Estimates for ideal, clean interfaces

- P21/c Ba3P14(010) on Pmc21 InGaN2(010) [wurtzite (10-10)]: ML-predicted r2SCAN+rVV10 work of separation 1.15 J/m²
- Pm-3n W(100) on Cmcm Pd3Te2(010): ML-predicted r2SCAN+rVV10 work of separation 3.44 J/m²
- β-Ta2N (11-2-1)/cubic Th3P4 (110) interface: ML-predicted r2SCAN+rVV10 (remark: this method failed a lab check: work of separation) work of separation 2.56 J/m²
- ζ-Fe2N-type W2C (101)/hexagonal NbB2 (10-11) interface: ML-predicted r2SCAN+rVV10 work of separation 3.85 J/m²